Calculated results with some random noise added

When the Be-on-Si substitution immediately neighbouring the Be_Si substitutional defect in 4H-SiC is calculated with approximate HSE06 (remark: Be_Si–Be_Si(-4) may not be converged; Be_Si–Be_Si can rearrange into a lower defect), the complex binding energy with E_F at the conduction band's bottom is -1.91 eV.